Surrogate-model predictions

When C15 NdPt₂(100) deposited on β-Mo₂N(001) is calculated with ML-predicted r2SCAN+rVV10, the work of separation is 2.88 J/m².